Compound & Symmetry & System & Functional & Median relaxation time of heat-carrying phonons [ps] \\
\hline
rhombohedral Li₇N₂I & R3m & temperature: 300 K & ML-r2SCAN meta-GGA & 3.8 \\
monoclinic Bi₂CoMnO₆ & C2/c & temperature: 300 K & ML-r²SCAN+U & 11 \\
hexagonal YFeN₂ & P6₃ & temperature: 300 K & ML-r2SCAN meta-GGA & 19 \\
cubic Ba₂TiTeO₆ & Fm3̄m & temperature: 300 K & ML-r²SCAN+U & 2.3 \\